{"formula": "HgZn2S3", "sg": "Cc", "case": "(101) surface", "xc": "ML-r²SCAN", "surface formation energy [J/m²]": 0.43}
{"formula": "Sn4SeS4", "sg": "I4/m", "case": "(100) surface", "xc": "ML-r²SCAN", "surface formation energy [J/m²]": 0.15}
{"formula": "Ni6TiZr5", "sg": "Pbcn", "case": "(221) surface plane", "xc": "ML-r²SCAN", "surface formation energy [J/m²]": 1.87}
{"formula": "Ca2NiSn6", "sg": "Fm-3m", "case": "(331) surface", "xc": "ML-r²SCAN", "surface formation energy [J/m²]": 0.49}
{"formula": "Mg2La2Te5", "sg": "P-4m2", "case": "(115) surface plane", "xc": "ML-r²SCAN+rVV10", "surface formation energy [J/m²]": 0.58}
{"formula": "Sn2Mg3Sr", "sg": "C2/m", "case": "(10-1) surface plane", "xc": "ML-r²SCAN", "surface formation energy [J/m²]": 0.61}
{"formula": "BiLuRa2O6", "sg": "Fm-3m", "case": "(331) surface plane", "xc": "ML-r²SCAN", "surface formation energy [J/m²]": 1.24}
{"formula": "Au4MgCs2", "sg": "Pnma", "case": "(210) surface plane", "xc": "ML-r²SCAN", "surface formation energy [J/m²]": 0.31}
{"formula": "SnTi3O8", "sg": "P2", "case": "(010) surface plane", "xc": "ML-r²SCAN", "surface formation energy [J/m²]": 1.29}
{"formula": "BaNaP3O9", "sg": "P2_12_12_1", "case": "(100) surface plane", "xc": "ML-r²SCAN+rVV10", "surface formation energy [J/m²]": 0.64}
{"formula": "Pb3Pd3Sb4", "sg": "P-3m1", "case": "(10-10) surface plane", "xc": "ML-r²SCAN+rVV10", "surface formation energy [J/m²]": 0.72}
{"formula": "AlV2Ta", "sg": "P4/mmm", "case": "(001) surface plane", "xc": "ML-r²SCAN", "surface formation energy [J/m²]": 2.29}
{"formula": "Ga7Hg16BiRb8S32", "sg": "Cm", "case": "(100) surface plane", "xc": "ML-r²SCAN", "surface formation energy [J/m²]": 0.25}
{"formula": "SiPb2Sb", "sg": "I-42d", "case": "(110) surface plane", "xc": "ML-r²SCAN+rVV10", "surface formation energy [J/m²]": 0.45}
{"formula": "Bi2Fe3", "sg": "R-3m", "case": "(0001) surface plane", "xc": "ML-r²SCAN", "surface formation energy [J/m²]": 0.23}
{"formula": "Ta2NiAu", "sg": "P4/nmm", "case": "(001) surface", "xc": "ML-r²SCAN", "surface formation energy [J/m²]": 1.29}